ML-r2SCAN meta-GGA gives largely disordered Mo3Ca on amorphous ZrO2 (remark: a learned potential made the glass; this method failed a lab check) an effective work function of 3.55 eV. ML-r2SCAN meta-GGA predicts that Ti3Sn on amorphous Al2O3 with 4.5 O/nm² between them (remark: a learned potential made the glass; this method failed a lab check) has an effective work function of 3.93 eV. ML-r2SCAN meta-GGA gives the TlY/amorphous ZrO2 interface (remark: a learned potential made the glass; this method failed a lab check) an effective work function of 3.56 eV. ML-r2SCAN meta-GGA gives Re3Sn on amorphous SiO2 (remark: a learned potential made the glass; this method failed a lab check) an effective work function of 4.44 eV. ML-r2SCAN meta-GGA predicts that the Ru3Mo/amorphous HfO2 interface (remark: a learned potential made the glass; this method failed a lab check) has an effective work function of 4.25 eV. ML-r2SCAN meta-GGA predicts that the Bi3Co/amorphous HfO2 interface (remark: a learned potential made the glass; this method failed a lab check) has an effective work function of 4.39 eV. ML-r2SCAN meta-GGA gives the crystalline W3Ta/amorphous Al2O3 interface (remark: a learned potential made the glass; this method failed a lab check) an effective work function of 4.24 eV. ML-r2SCAN meta-GGA gives the Co3Lu/amorphous ZrO2 interface (remark: a learned potential made the glass; this method failed a lab check) an effective work function of 3.75 eV. ML-r2SCAN meta-GGA gives Co3Tl on amorphous ZrO2 with 2 O/nm² between them (remark: a learned potential made the glass; this method failed a lab check) an effective work function of 4.50 eV. ML-r2SCAN meta-GGA predicts that the crystalline Mo3HfN4/amorphous Al2O3 interface, interfacial oxygen 2 nm⁻² (remark: a learned potential made the glass; this method failed a lab check) has an effective work function of 4.26 eV. ML-r2SCAN meta-GGA gives the YTi/amorphous ZrO2 interface, interfacial oxygen 7 nm⁻² (remark: a learned potential made the glass; this method failed a lab check) an effective work function of 3.50 eV. ML-r2SCAN meta-GGA gives crystalline Be on amorphous ZrO2 (remark: a learned potential made the glass; this method failed a lab check) an effective work function of 3.92 eV.